formula & functional & Schottky barrier Φn [eV] \\
\hline
Ir(001) on Si3N4(10−10) (α-silicon nitride structure) & ML-r2SCAN+rVV10 with HSE06 band edges & 4.21 \\
Pd(111) on CaWO4(001) (scheelite structure) & ML-r2SCAN+rVV10 with HSE06 band edges & 1.77 \\
CuPd(110)/Li2SiO3(100) (lithium metasilicate structure) & ML-r2SCAN+rVV10 with HSE06 band edges & 3.69 \\
Pd(111)/LaPO4(010) (monazite structure) & ML-r2SCAN+rVV10 with HSE06 band edges & 4.29 \\
Tl(0001)/Ca-terminated CaZrO3(010) (orthorhombic perovskite structure) & ML-r2SCAN+rVV10 with HSE06 band edges & 2.17 \\
CoAl(110) on Y2Si2O7(110) (thortveitite structure) & ML-r2SCAN+rVV10 with HSE06 band edges & 2.35 \\
Pb(001) on ZnF2(100) (rutile structure) & ML-r2SCAN+rVV10 with HSE06 band edges & 0.29 \\
Cr(110)/BeAl2O4(100) (olivine structure) & ML-r2SCAN+rVV10 with HSE06 band edges & 4.49 \\
Na(110) on Ga2O3(11−20) (corundum structure) & ML-r2SCAN+rVV10 with HSE06 band edges & 0.12 \\
Cu3Au(111)/Ca-terminated CaSnO3(010) (orthorhombic perovskite structure) & ML-r2SCAN+rVV10 with HSE06 band edges & 0.89 \\
Ni(001)/SrF2(110) (fluorite structure) & ML-r2SCAN+rVV10 with HSE06 band edges & 3.69 \\
Au(001)/Ca-terminated CaZrO3(010) (orthorhombic perovskite structure) & ML-r2SCAN+rVV10 with HSE06 band edges & 2.83 \\
NiAl(110)/LiCl(001) (rock salt structure) & ML-r2SCAN+rVV10 with HSE06 band edges & 4.51 \\
Os(0001)/SrO(110) (rock salt structure) & ML-r2SCAN+rVV10 with HSE06 band edges & 1.88 \\
Sc(0001) on LaScO3(010) (orthorhombic perovskite structure) & ML-r2SCAN+rVV10 with HSE06 band edges & 1.55 \\
W(110)/Ca-terminated CaZrO3(010) (orthorhombic perovskite structure) & ML-r2SCAN+rVV10 with HSE06 band edges & 1.24 \\